| Formula | Method | Remark | Result |
|---|---|---|---|
| β-AlGaO3/β-AlIn0.25Ga0.75O3 heterojunction, strained to β-Al1.5Ga0.5O3 (001) | an ML model of a dielectric-dependent hybrid with spin–orbit coupling | this method failed a lab check | conduction band offset of β-AlIn0.25Ga0.75O3 with respect to β-AlGaO3 -0.50 eV |
| β-In0.25Ga1.75O3/β-Al1.25Ga0.75O3 on β-Al0.75In0.5Ga0.75O3(−201) | an ML model of a dielectric-dependent hybrid with spin–orbit coupling | this method failed a lab check | conduction band offset of β-Al1.25Ga0.75O3 with respect to β-In0.25Ga1.75O3 0.95 eV |
| K0.5Na0.5NbO3/SrHf0.5Ge0.5O3 on BaHf0.25Ti0.75O3(001) | an ML model of a dielectric-dependent hybrid with spin–orbit coupling | this method failed a lab check | conduction band offset of SrHf0.5Ge0.5O3 with respect to K0.5Na0.5NbO3 3.39 eV |
| SrHf0.5Ti0.5O3/LaAl0.75Y0.25O3 heterojunction, strained to LaAlO3 (001) | an ML model of a dielectric-dependent hybrid with spin–orbit coupling | this method failed a lab check | conduction band offset of LaAl0.75Y0.25O3 with respect to SrHf0.5Ti0.5O3 1.53 eV |
| KTaO3/NaTa0.25Sb0.75O3 on NdGaO3(001) | an ML model of a dielectric-dependent hybrid with spin–orbit coupling | this method failed a lab check | conduction band offset of NaTa0.25Sb0.75O3 with respect to KTaO3 0.18 eV |
| SrHfO3/Y0.5Bi0.5Sc0.25In0.75O3 heterojunction, strained to KTaO3 (001) | an ML model of a dielectric-dependent hybrid with spin–orbit coupling | this method failed a lab check | conduction band offset of Y0.5Bi0.5Sc0.25In0.75O3 with respect to SrHfO3 -0.74 eV |
| BaSn0.5Ge0.5O3/SrZrO3 on SrTiO3(001) | an ML model of a dielectric-dependent hybrid with spin–orbit coupling | this method failed a lab check | conduction band offset of SrZrO3 with respect to BaSn0.5Ge0.5O3 3.62 eV |
| BaZr0.75Ti0.25O3/BaSn0.5Ge0.5O3 heterojunction, strained to Y0.5Bi0.5Al0.5Lu0.5O3 (001) | an ML model of a dielectric-dependent hybrid with spin–orbit coupling | this method failed a lab check | conduction band offset of BaSn0.5Ge0.5O3 with respect to BaZr0.75Ti0.25O3 -2.16 eV |
| PbZrO3/KSbO3 heterojunction, strained to BaTiO3 (001) | an ML model of a dielectric-dependent hybrid with spin–orbit coupling | this method failed a lab check | conduction band offset of KSbO3 with respect to PbZrO3 -2.99 eV |
| YInO3/PbZrO3 on BaZr0.5Ti0.5O3(001) | an ML model of a dielectric-dependent hybrid with spin–orbit coupling | this method failed a lab check | conduction band offset of PbZrO3 with respect to YInO3 -0.58 eV |
| Ba0.5Sr0.5HfO3/LaScO3 heterojunction, strained to NdGaO3 (001) | an ML model of a dielectric-dependent hybrid with spin–orbit coupling | this method failed a lab check | conduction band offset of LaScO3 with respect to Ba0.5Sr0.5HfO3 0.77 eV |
| La0.5Bi0.5ScO3/LaYO3 heterojunction, strained to BaSn0.5Ge0.5O3 (001) | an ML model of a dielectric-dependent hybrid with spin–orbit coupling | this method failed a lab check | conduction band offset of LaYO3 with respect to La0.5Bi0.5ScO3 2.20 eV |